Estimates for ideal, clean interfaces

[ML-estimated r2SCAN+rVV10] Ni(100) on top of MoGe2(001): work of separation = 3.9 J/m²
[ML-estimated r2SCAN+rVV10] YNi2(100) on top of Sr3SnO(100): work of separation = 2.3 J/m²
[ML-estimated r2SCAN+rVV10] P4/nmm BiOF(001) on P-6m2 GaSe(0001): work of separation = 0.2 J/m²
[ML-estimated r2SCAN+rVV10] In(101) on top of CoCr2O4(111) (remark: this method failed a lab check: work of separation): work of separation = 1.3 J/m²